{"formula": "a-SiO2/a-HfO2 (oxide layer: 50% Li + 50% Dy)", "xc": "ML-DFT (r2SCAN)", "remark": "a learned potential made the glass; this method failed a lab check; the HfO2 is largely crystalline", "threshold-voltage change (ΔVTH) [V]": -0.673}
{"formula": "a-SiO2/a-HfO2 (oxide layer: 50% Mo + 50% W)", "xc": "ML-DFT (r2SCAN)", "remark": "a learned potential made the glass; this method failed a lab check; the HfO2 is largely crystalline", "threshold-voltage change (ΔVTH) [V]": -0.217}
{"formula": "a-SiO2/a-HfO2 (oxide layer: 75% Lu + 25% Eu)", "xc": "ML-DFT (r2SCAN)", "remark": "a learned potential made the glass; this method failed a lab check; the HfO2 is largely crystalline", "threshold-voltage change (ΔVTH) [V]": -0.302}
{"formula": "a-SiO2/a-HfO2 (oxide layer: 75% Yb + 25% U)", "xc": "ML-DFT (r2SCAN)", "remark": "a learned potential made the glass; this method failed a lab check; the HfO2 is largely crystalline", "threshold-voltage change (ΔVTH) [V]": -0.146}
{"formula": "a-SiO2/a-HfO2 (oxide layer: 75% B + 25% Gd)", "xc": "ML-DFT (r2SCAN)", "remark": "a learned potential made the glass; this method failed a lab check; the HfO2 is largely crystalline", "threshold-voltage change (ΔVTH) [V]": -0.263}
{"formula": "amorphous SiO2/HfO2 with an oxide layer of 75% Na and 25% Sc", "xc": "ML-DFT (r2SCAN)", "remark": "a learned potential made the glass; this method failed a lab check; the HfO2 is largely crystalline", "threshold-voltage change (ΔVTH) [V]": -1.308}
{"formula": "a-SiO2/a-HfO2 (oxide layer: 50% Tb + 50% Tm)", "xc": "ML-DFT (r2SCAN)", "remark": "a learned potential made the glass; this method failed a lab check; the HfO2 is largely crystalline", "threshold-voltage change (ΔVTH) [V]": -0.329}
{"formula": "a-SiO2/a-HfO2 (oxide layer: 75% Ca + 25% Ge)", "xc": "ML-DFT (r2SCAN)", "remark": "a learned potential made the glass; this method failed a lab check; the HfO2 is largely crystalline", "threshold-voltage change (ΔVTH) [V]": -0.689}
{"formula": "a-SiO2/a-HfO2 (oxide layer: 75% Ce + 25% In)", "xc": "ML-DFT (r2SCAN)", "remark": "a learned potential made the glass; this method failed a lab check; the HfO2 is largely crystalline", "threshold-voltage change (ΔVTH) [V]": -0.422}
{"formula": "amorphous SiO2/HfO2 with an oxide layer of 75% Li and 25% Pr", "xc": "ML-DFT (r2SCAN)", "remark": "a learned potential made the glass; this method failed a lab check; the HfO2 is largely crystalline", "threshold-voltage change (ΔVTH) [V]": -0.809}
{"formula": "amorphous SiO2/HfO2 with an oxide layer of 75% Ge and 25% Mo", "xc": "ML-DFT (r2SCAN)", "remark": "a learned potential made the glass; this method failed a lab check; the HfO2 is largely crystalline", "threshold-voltage change (ΔVTH) [V]": -0.145}
{"formula": "SiO2/HfO2 (amorphous, dipole layer: P oxide)", "xc": "ML-DFT (r2SCAN)", "remark": "a learned potential made the glass; this method failed a lab check; the HfO2 is largely crystalline", "threshold-voltage change (ΔVTH) [V]": -0.478}
{"formula": "amorphous SiO2/HfO2 with an oxide layer of 75% Dy and 25% Ce", "xc": "ML-DFT (r2SCAN)", "remark": "a learned potential made the glass; this method failed a lab check; the HfO2 is largely crystalline", "threshold-voltage change (ΔVTH) [V]": -0.437}
{"formula": "amorphous SiO2/HfO2 with an oxide layer of 50% Al and 50% Sm", "xc": "ML-DFT (r2SCAN)", "remark": "a learned potential made the glass; this method failed a lab check; the HfO2 is largely crystalline", "threshold-voltage change (ΔVTH) [V]": -0.253}
{"formula": "a-SiO2/a-HfO2 (oxide layer: 75% Ca + 25% W)", "xc": "ML-DFT (r2SCAN)", "remark": "a learned potential made the glass; this method failed a lab check; the HfO2 is largely crystalline", "threshold-voltage change (ΔVTH) [V]": -0.674}
{"formula": "amorphous SiO2/HfO2 with an oxide layer of 75% Na and 25% Mg", "xc": "ML-DFT (r2SCAN)", "remark": "a learned potential made the glass; this method failed a lab check; the HfO2 is largely crystalline", "threshold-voltage change (ΔVTH) [V]": -1.325}